Ni$_{2}$Ge contact to 4H-SiC (000-1) by ML-r2SCAN -> interface energy 1.4 J m-2
RuZn$_{3}$ contact to AlAs (001) by ML-r2SCAN -> interface energy 0.9 J m-2
Mo$_{8}$P$_{5}$ contact to BP (001) by ML-r2SCAN -> interface energy 1.5 J m-2
ScSi contact to Ga$_{2}$AsP (110) by ML-r2SCAN -> interface energy -0.2 J m-2
CaSi contact to CdS (10-10) by ML-r2SCAN -> interface energy -1.7 J m-2
ScH$_{2}$ contact to CdSe (000-1) by ML-r2SCAN -> interface energy -0.9 J m-2
OsO2 on BAs(001) by ML-r2SCAN -> interface energy -2.2 J m-2
TaPd3 on GaSb(001) by ML-r2SCAN -> interface energy 0.3 J m-2
NiBi2 on AlGaN2(000-1) by ML-r2SCAN -> interface energy 1.9 J m-2
NbO contact to Si (111), with Se segregated at the interface by ML-r2SCAN -> interface energy -0.5 J m-2
LaCu$_{2}$ contact to InP (001) by ML-r2SCAN -> interface energy -1.5 J m-2
Nb$_{4}$N$_{5}$ contact to H-terminated diamond (111) by ML-r2SCAN -> interface energy 0.5 J m-2
Mo$_{3}$S$_{4}$ contact to AlSb (001) by ML-r2SCAN -> interface energy 0.3 J m-2
ScGe contact to InAlP$_{2}$ (110) by ML-r2SCAN -> interface energy -0.2 J m-2
ScCo on BeTe(110) by ML-r2SCAN -> interface energy 0.1 J m-2
Au$_{5}$Sn contact to BeTe (110) by ML-r2SCAN -> interface energy 0.5 J m-2